Approximate values from a learned model for possibly hypothetical materials (not simulated directly)

C10H14N2O5 in P1 by ML-DD-r2SCANH with spin-orbit coupling => estimated band gap 7.10 eV
Li$_5$CoF$_8$ in P31c, No. 159 by ML-HSE => estimated band gap 4.49 eV